Predictions of a model fitted to DFT for possibly hypothetical materials (not first-principles results):

Compound  Theory  Remark  E-modulus [GPa]
melt-quenched amorphous 61.1GeO2–20.8Nb2O5–18.1La2O3 (mol%)  ML-r²SCAN+rVV10  a learned potential made the glass  69